Neural-network predictions for known or invented materials (not calculations):

## Ti4V3Fe21Co2 in P-3m1
ML-DFT-r2SCAN results
bulk modulus K: 159 GPa

## BaNiSe₂O₈ in No. 148
ML-DFT-r2SCAN results
bulk modulus K: 55 GPa

## Cu₆In₂Zr₁₈O₃₃ in No. 1
ML-r2SCAN+U results
bulk modulus K: 117 GPa

## MoSr₂O₅ in No. 15
ML-DFT-r2SCAN results
bulk modulus K: 84 GPa

## TmCeSi₂ in No. 59
ML-DFT-r2SCAN results
bulk modulus K: 81 GPa

## NbSeI in No. 160
ML-r2SCAN+rVV10 results
bulk modulus K: 39.6 GPa

## Co₃Ni₁₂Ta in No. 229
ML-DFT-PBEsol results
bulk modulus K: 234 GPa

## Mg2Au2Al3 in C2/m
ML-DFT-r2SCAN results
bulk modulus K: 90 GPa

## RhCsP₂S₇ in No. 5
ML-r2SCAN+rVV10 results
bulk modulus K: 22.5 GPa

## AuSr₈O₅ in No. 82
ML-r2SCAN+rVV10 results
bulk modulus K: 54 GPa

## InMn₂Sc in No. 123
ML-DFT-r2SCAN results
bulk modulus K: 69 GPa

## Ir₂La₃ in No. 166
ML-r2SCAN+rVV10 results
bulk modulus K: 44.6 GPa